ML-r2SCAN meta-GGA predicts that intermetallic Sc₃Ti₁₂Be₁₀Fe₅ in Cmmm, No. 65 has an absorptance averaged over the solar spectrum in the opaque limit of 41.5 %. ML-r2SCAN meta-GGA gives Ca4In7Ge3B in I4/mcm an absorptance averaged over the solar spectrum in the opaque limit of 37.1 %. ML-r2SCAN meta-GGA predicts that Ta4AlC2 in Cmcm has an absorptance averaged over the solar spectrum in the opaque limit of 44.1 %. ML-r2SCAN meta-GGA gives B5Cr4Ir in P4/mmm an absorptance averaged over the solar spectrum in the opaque limit of 41.7 %. ML-r2SCAN meta-GGA gives MnAsTe in Pmn2₁, No. 31 an absorptance averaged over the solar spectrum in the opaque limit of 51.8 %. ML-r2SCAN meta-GGA predicts that intermetallic La₅Cu in P4/mmm, No. 123 has an absorptance averaged over the solar spectrum in the opaque limit of 34.9 %. ML-r2SCAN meta-GGA gives Lu₆C₄Te in Cmcm, No. 63 an absorptance averaged over the solar spectrum in the opaque limit of 61.1 %. ML-r2SCAN meta-GGA gives CaMg9Ir3 in C2/m an absorptance averaged over the solar spectrum in the opaque limit of 34.6 %. ML-r2SCAN meta-GGA predicts that intermetallic Mg₈NiCu₂ in Immm, No. 71 has an absorptance averaged over the solar spectrum in the opaque limit of 24.9 %. ML-r2SCAN meta-GGA predicts that Hf₃BiCN in P3̄m1, No. 164 has an absorptance averaged over the solar spectrum in the opaque limit of 35.4 %. ML-r2SCAN meta-GGA predicts that intermetallic TaZr₉Al₂ in Cm, No. 8 has an absorptance averaged over the solar spectrum in the opaque limit of 37.1 %. ML-r2SCAN meta-GGA gives the titanium niobium gold carbide Ti₃Nb₂AuC₄ in R3̄m, No. 166 an absorptance averaged over the solar spectrum in the opaque limit of 43.6 %. ML-r2SCAN meta-GGA gives the magnesium hafnium germanide Mg₈HfGe₂ in Immm, No. 71 an absorptance averaged over the solar spectrum in the opaque limit of 37.7 %. ML-r2SCAN+rVV10 predicts that the tungsten selenide W₈Se₃ in R3̄m, No. 166 has an absorptance averaged over the solar spectrum in the opaque limit of 47.8 %. ML-r2SCAN meta-GGA gives ErAl₃ (erbium trialuminide) in P3̄, No. 147 an absorptance averaged over the solar spectrum in the opaque limit of 37.4 %. ML-r2SCAN meta-GGA gives intermetallic Ti₃Ir₄In in P4/mmm, No. 123 an absorptance averaged over the solar spectrum in the opaque limit of 43.9 %. ML-r2SCAN meta-GGA gives SrNb3Al4 in Pmma an absorptance averaged over the solar spectrum in the opaque limit of 43.4 %. ML-r2SCAN+rVV10 predicts that the lanthanum tin selenide LaSnSe₃ in Cmcm, No. 63 has an absorptance averaged over the solar spectrum in the opaque limit of 66.5 %. ML-r2SCAN+rVV10 predicts that La₄Bi₂N₂Se in C2/m, No. 12 has an absorptance averaged over the solar spectrum in the opaque limit of 69.5 %. ML-r2SCAN meta-GGA gives intermetallic La₂PdZn₂ in P4₁22, No. 91 an absorptance averaged over the solar spectrum in the opaque limit of 36.2 %. ML-r2SCAN meta-GGA gives Ti₆Mn₅Nb₆Pd₅Pt₂ in R3m, No. 160 an absorptance averaged over the solar spectrum in the opaque limit of 37.8 %. ML-r2SCAN meta-GGA gives intermetallic V₂PdPt₃ in Cmmm, No. 65 an absorptance averaged over the solar spectrum in the opaque limit of 36.0 %. ML-r2SCAN meta-GGA predicts that Cu2Au3Zn in Cmmm has an absorptance averaged over the solar spectrum in the opaque limit of 17.6 %. ML-r2SCAN meta-GGA predicts that Zr₃Co₂GeAl₃ in P6̄2m, No. 189 has an absorptance averaged over the solar spectrum in the opaque limit of 43.5 %. ML-r2SCAN meta-GGA gives Y9Ga6Fe3Ag3Pd5 in P2/m an absorptance averaged over the solar spectrum in the opaque limit of 41.8 %. ML-r2SCAN meta-GGA gives intermetallic Zr₂RhIr in P2₁/m, No. 11 an absorptance averaged over the solar spectrum in the opaque limit of 43.6 %. ML-r2SCAN meta-GGA gives intermetallic NbRhSn in P6̄2m, No. 189 an absorptance averaged over the solar spectrum in the opaque limit of 43.8 %. ML-r2SCAN meta-GGA predicts that Ba4Ca8Ti3CuPd2 in C2/c has an absorptance averaged over the solar spectrum in the opaque limit of 41.8 %. ML-r2SCAN meta-GGA predicts that intermetallic CaNiCuIr₂ in I4̄m2, No. 119 has an absorptance averaged over the solar spectrum in the opaque limit of 40.0 %. ML-r2SCAN meta-GGA predicts that AlRh₂SiMn in P4/mmm, No. 123 has an absorptance averaged over the solar spectrum in the opaque limit of 47.1 %. ML-r2SCAN meta-GGA gives V₂S₃ (vanadium(III) sulfide) in Cmcm, No. 63 an absorptance averaged over the solar spectrum in the opaque limit of 62.4 %. ML-r2SCAN meta-GGA gives the gallium yttrium sulfide GaYS in P4/nmm, No. 129 an absorptance averaged over the solar spectrum in the opaque limit of 43.4 %.